Machine-learning estimates, not calculations

compound & symmetry & case & functional & migration barrier [eV] \\
\hline
Ga1 Sb1 & F-43m, cubic & Mn hopping between interstitial positions, zinc-blende, doubly positive & surrogate r²SCAN & 0.59 \\
Hf1 O2 & Pca2$_1$, orthorhombic & Re hopping between interstitial positions, polar orthorhombic, net charge 0 & ML-HSE06 & 2.28 \\
N1 Ta1 & P-6m2, hexagonal & Lu–vacancy pair moving on the Ta sublattice, WC-type & ML-r²SCAN & 4.22 \\
C1 Si1 & F-43m, cubic & Ti hopping between interstitial positions, 3C, singly positive & estimated r²SCAN & 2.53 \\
O1 Zn1 & P6$_3$mc, hexagonal & Ti hopping between interstitial positions, wurtzite, triply positive & ML-estimated r²SCAN & 1.2 \\
ZrO2 & P42/nmc & W migration by the interstitial mechanism, tetragonal, charge +6 & ML-HSE06 & 2.92 \\
Cd1 Te1 & F-43m, cubic & Mo–vacancy pair moving on the Cd sublattice, zinc-blende, doubly positive & surrogate HSE06 & 1.65 \\
S1 Zn1 & F-43m, cubic & Be hopping between interstitial positions, zinc-blende, doubly positive & estimated r²SCAN & 0.8 \\
O3 Sr1 Ti1 & I4/mcm, tetragonal & Ni hopping between interstitial positions, tetragonal, doubly positive & ML-estimated r²SCAN & 1.93 \\
O3 Sc2 & Ia-3, cubic & Br hopping between interstitial positions, bixbyite, singly positive & ML-predicted r²SCAN & 1.54 \\
Si3N4 & P63/m & As migration by the vacancy mechanism, β-phase, on N's site, paired with a vacancy of N, charge -1 & ML-predicted HSE06 & 5.01 \\
Li1 O3 Ta1 & R3c, rhombohedral & La hopping between interstitial positions, rhombohedral, triply positive & ML-predicted HSE06 & 2.48 \\
Al1 N1 & P6$_3$mc, hexagonal & Sc hopping between interstitial positions, wurtzite, triply positive & estimated r²SCAN & 1.7 \\
O3 Y2 & Ia-3, cubic & Al hopping between interstitial positions, bixbyite, singly negative & ML-estimated r²SCAN & 1.36 \\
Ge1 Si1 & F-43m, cubic & Sr hopping between interstitial positions, ordered zinc-blende, doubly positive & ML-estimated r²SCAN & 1.62 \\
Ga2O3 & C2/m & La migration by the vacancy mechanism, β-phase, on Ga's site, paired with a vacancy of Ga, charge -3 & ML-predicted HSE06 & 2.25 \\
In2O3 & Ia-3 & As migration by the vacancy mechanism, bixbyite, on O's site, paired with a vacancy of O, charge +1 & ML-predicted HSE06 & 2.35 \\
Ga1 N1 & P6$_3$mc, hexagonal & H hopping between interstitial positions, wurtzite, singly negative & ML-estimated r²SCAN & 1.57 \\
Se1 Zn1 & F-43m, cubic & W–vacancy pair moving on the Zn sublattice, zinc-blende, doubly positive & ML-estimated HSE06 & 1.96 \\
GeO2 & P3121 & C migration by the interstitial mechanism, α-quartz, charge +2 & surrogate r²SCAN & 1.32 \\
AlAs & F-43m & Ga migration by the interstitial mechanism, zinc-blende, charge +1 & ML-estimated r²SCAN & 1.16 \\
Ni1 Si2 & Fm-3m, cubic & Lu–vacancy pair moving on the Si sublattice, fluorite-type & surrogate r²SCAN & 2.08 \\
ZrSiO4 & I41/amd & Se migration by the interstitial mechanism, zircon-type, charge +2 & surrogate r²SCAN & 0.96 \\
Te1 Zn1 & F-43m, cubic & Ga–vacancy pair moving on the Te sublattice, zinc-blende, singly negative & ML-estimated HSE06 & 1.94 \\
F1 O1 Y1 & R-3m, rhombohedral & P–vacancy pair moving on the Y sublattice, rhombohedral, singly negative & surrogate r²SCAN & 3.47 \\
La2O3 & P-3m1 & Te migration by the interstitial mechanism, hexagonal, charge +2 & estimated HSE06 & 1.16 \\
Ga1 P1 & F-43m, cubic & Zr–vacancy pair moving on the Ga sublattice, zinc-blende, doubly negative & ML-r²SCAN & 2.11 \\
Ru & P6$_3$/mmc, hexagonal & H–vacancy pair moving on the Ru sublattice, hcp & ML-estimated r²SCAN & 1.19 \\
Y3Al5O12 & Ia-3d & Cr migration by the interstitial mechanism, garnet, charge +2 & ML-estimated r²SCAN & 0.93 \\
As1 Ga1 & F-43m, cubic & F–vacancy pair moving on the As sublattice, zinc-blende, singly negative & ML-estimated r²SCAN & 2.32 \\
In1 P1 & F-43m, cubic & Ag–vacancy pair moving on the In sublattice, zinc-blende, net charge -5 & surrogate r²SCAN & 1.63 \\
Ni1 Si1 & Pnma, orthorhombic & H–vacancy pair moving on the Ni sublattice, orthorhombic & surrogate r²SCAN & 1.46 \\